Rough figures, taken from calculations and perturbed at random

We ran approximate HSE06 on the first-neighbour pair formed by P on the Si sublattice and Hf at a site normally held by Si in α-quartz SiO2 and found that its binding energy of the neutral pair is 0.36 eV.
When N on the O sublattice as a nearest neighbour of Si occupying one Hf site in Hf0.5Zr0.5O2 in hafnia's polar orthorhombic form, with Hf and Zr in alternate (001) planes is calculated with approximate HSE06, the stabilization energy of the pair in N_O(+3) + Si_Hf(0) → N_O–Si_Hf(+3) is 2.19 eV.
When the Si_B-H_i complex in h-BN [P63/mmc] is calculated with approximate HSE06, the binding energy (attraction positive) for Si_B(+1) + H_i(+1) → Si_B–H_i(+2) is -0.93 eV.
When Ca on Al's site next to Cl on O's site in α-Al2O3 is calculated with approximate HSE06, the ε(+1/0) above the valence band maximum is 0.65 eV.
When C on Si's site next to Ga on Si's site in SiGe, ordered as zinc blende (the real alloy is random) is calculated with approximate HSE06 (remark: C_Si–Ga_Si(-1) can rearrange into a lower defect; C_Si(0) can rearrange into a lower defect), the Fermi-level-dependent binding energy at the conduction band's bottom is -0.06 eV.
When the Br interstitial carrying total charge -1 in HfO2 [Pca21] (polar orthorhombic) is calculated with approximate HSE06 (remark: In r2SCAN a form with the displaced host atom further from the guest, or the host further rearranged, lies up to 0.3 eV below the lowest compact form), the long-range migration barrier (along [0 0 1]) is 0.88 eV.
We ran approximate HSE06 on As on N's site next to Zn on Ga's site in wurtzite GaN (remark: As_N–Zn_Ga(+3) can rearrange into a lower defect; As_N–Zn_Ga can rearrange into a lower defect) and found that its binding energy of the complex formed via As_N(+1) + Zn_Ga(0) + 2 h⁺ → As_N–Zn_Ga(+3) is 1.53 eV.
We ran approximate r2SCAN on interstitially diffusing Ti with charge +2 in La2O3 (hexagonal, unpaired electrons: 2) (remark: The lowest form's or the saddle's largest moves, in the smaller cell and then in HSE06, add up to over 0.8 Å, so HSE06's value is less sure) and found that its migration barrier (within the (0 0 1) plane) is 1.22 eV.
We ran approximate HSE06 on a complex of Sc occupying one Si site and substitutional Al on the Si site at nearest-neighbour separation in 4H-SiC and found that its CBM-referenced depth of ε(0/-1) is 3.26 eV.
When a single C interstitial paired with one O atom in an interstitial position at nearest-neighbour distance in silicon is calculated with approximate HSE06, the +1/0 level relative to the VBM is 0.71 eV.
We ran approximate HSE06 on the N-on-O substitution immediately neighbouring Y substituting for Zr in monoclinic ZrO2 [P21/c] (remark: N_O–Y_Zr(+6) has rearranged away from the named sites; the host may rearrange around N_O–Y_Zr(+6); N_O–Y_Zr(+6) may not be converged) and found that its E(+6/+4) − E_VBM is 0.48 eV.
We ran approximate r2SCAN on O-site F with an adjacent O vacancy with charge +3 in rhombohedral LaAlO3 (remark: The guest and the vacancy have formal charges of one sign, so they may repel, and be kept together only by the definition) and found that its migration barrier (in all three dimensions) is 0.56 eV.
When Cl on the S site paired with a S vacancy, q = +3 in ZnS [F-43m] (zinc-blende) is calculated with approximate HSE06 (remark: The guest and the vacancy have formal charges of one sign, so they may repel, and be kept together only by the definition), the diffusion barrier (in all three dimensions) is 1.76 eV.
We ran approximate HSE06 on the V_Ga defect and a vacancy left by a missing O atom on neighbouring sites in β-Ga2O3 (remark: v_Ga–v_O can rearrange into a lower defect; at or just beyond a band edge in HSE06) and found that its -1/-3 level relative to the VBM is 4.02 eV.
We ran approximate HSE06 on a vacant Al site and an interstitial H atom on neighbouring sites in w-AlN (remark: v_Al can rearrange into a lower defect) and found that its binding energy of the complex formed via v_Al(-3) + H_i(+1) → v_Al–H_i(-2) is 4.78 eV.
When the N_O-Si_Ge complex in quartz-type GeO2 is calculated with approximate HSE06, the reaction energy gain for N_O(-1) + Si_Ge(0) → N_O–Si_Ge(-1) is -0.46 eV.